Ba2IrIn6 in P-3m1 by ML-r2SCAN -> predicted bandgap 0.00 eV
Y4Mg3Ga2As4S4O12 in Amm2, no. 38 by ML-r2SCAN -> predicted bandgap 1.10 eV
Ba2MnAs2 in Ibam by ML-r2SCAN+rVV10 -> predicted bandgap 0.98 eV
BaVS3 in P4/mmm by ML-r2SCAN -> predicted bandgap 0.00 eV
MnZnI4 in I-4, no. 82 by ML-r2SCAN -> predicted bandgap 3.06 eV
La2In3Cu2 in C2/m, no. 12 by ML-r2SCAN -> predicted bandgap 0.00 eV
Pr3Si6N11 in P4bm, no. 100 by ML-r2SCAN (remark: 4f levels left out) -> predicted bandgap 3.44 eV
MnH2VPO6 in C2/m, no. 12 by ML-r2SCAN+U -> predicted bandgap 1.61 eV